According to ML-r2SCAN, Zn2MnGaSe4 (space group I-42m) has a bulk modulus of 57 GPa.
According to ML-r2SCAN with hybrid band edges, an a-Si0.6Sr0.4O1.6/4H-SiC gate stack (remark: a learned potential made the glass; this method failed a lab check) has an electron barrier of 1.79 eV.
At the ML-r2SCAN+rVV10 level, Cu2Zn3S4(31-1) surface (space group C2) (from the bulk band edges) shows an ionization potential of 5.29 eV.
According to ML-r2SCAN with HSE06's shift, amorphous Ti63Zr34Pb3 oxide (remark: a learned potential made the glass; this method failed a lab check) has an estimated Tauc gap of 4.07 eV.
At the ML-r2SCAN+U level, Al7VO12 (space group R3) shows a bulk modulus of 253 GPa.
According to ML-PBEsol+U, CaSV2O7 (space group Pna21) has a static permittivity of 11.1.
According to ML-r2SCAN, TiIrSb (space group F-43m) has a mean electron mass of 0.80 electron masses.
At the ML-r2SCAN+rVV10 with HSE06 band edges level, Pa-3 CuS2(100) on R-3c Al2O3(0001) (remark: this method failed a lab check) shows an electron barrier of 5.58 eV.
At the ML-r2SCAN+rVV10 level, Ba2NdTaO6(11-2) surface (space group C2/m) (remark: 4f levels left out) shows an ionization potential of 5.50 eV.
At the ML-r2SCAN level, K2Ra2BaO4 (space group C2/m) shows a bulk modulus of 37.1 GPa.
According to ML-r2SCAN, a-HfO2 with a crystalline MoMnC2 metal gate (remark: a learned potential made the glass; this method failed a lab check) has an effective work function of 4.50 eV.
At the ML-r2SCAN+rVV10 level, AcSc2InTe3Se2 (space group P2) (remark: without LO-TO splitting) shows a top optical phonon of 242 cm⁻¹.
At the ML-HSE06 level, Sr2MnAs2 (space group Cmc21) shows an estimated band gap of 1.64 eV.
At the ML-r2SCAN level, Ni9Si50Zr41 glass (remark: a learned potential made the glass) shows a density of 5.57 g/cm³.
According to ML-r2SCAN with HSE06 band edges, NbCr2 on ZnO(000-1) (remark: this method failed a lab check) has an electron barrier of 0.25 eV.
At the ML-r2SCAN level, Na4HgPbF10 (space group P-6) shows a mean electron mass of 0.81 electron masses.
At the ML-r2SCANh level, Zn2PdF6 (space group P-31m) shows a static permittivity of 6.49.
At the ML-HSE06 level, ordered Cs2Te0.5S0.5(111) surface (space group P4/mmm) (from the bulk band edges) shows an ionization potential of 3.23 eV.
According to an ML model of the study of adsorption in HSE06+D4 (starting from r2SCAN's structures), ReHo2Si(101) surface (space group Pnma) has an adsorption energy of H by HSE06+D4 of -1.30 eV.
According to ML-r2SCAN+rVV10, Au(111) bonded to ZrC(001) (rock salt structure) (remark: this method failed a lab check) has a work of separation of 2.03 J/m².
At the ML-r2SCAN level, Ni6Te2Ir3S4 (space group P63/mmc) shows a plasma energy in r2SCAN of 2.46 eV.
At the ML-r2SCAN level, Ba8In6O17 (space group Pca21) shows a mean electron mass of 0.42 electron masses.
At the ML-r2SCAN+rVV10 level, amorphous Sb3Ga90Se7 (remark: a learned potential made the glass) shows a Young's modulus of 68 GPa.
At the ML-PBEsol level, Co3Cu3Ir5Rh3(0001) surface (space group P-3m1) shows a work function of 5.17 eV.
At the ML-r2SCAN level, MnNiZn2 (space group P-62m) shows an energy of formation of -0.18 eV per atom.
At the ML-r2SCAN level, Nd4In2O9 (space group Pbcn) shows an electronic permittivity of 4.17.
At the ML-r2SCAN level, TiGeSe4 (space group Cmmm) shows an estimated band gap of 0.00 eV.
According to ML-r2SCAN, a solid solution of platinum in cobalt at a temperature of 800 K has a free energy of segregation to grain boundaries of -0.30 eV.
At the ML-r2SCAN+rVV10 with HSE06 band edges level, pyrochlore Gd2Sn2O7(110) deposited on cubic AlAs(110) (remark: 4f levels left out) shows a valence offset (film less substrate) of -2.45 eV.
At the ML-r2SCAN+rVV10 level, rhombohedral GaF3(01-12) deposited on rock-salt TbN(100) (remark: this method failed a lab check) shows a work of separation of 0.74 J/m².
At the ML-r2SCAN level, FeRuO4 (space group P21/c) (calculated at 300 K) shows an isotopically pure lattice thermal conductivity of 16.0 W/(m K).
According to ML-r2SCAN, Ba on AlSb(001) has an interface energy of -2.27 J/m².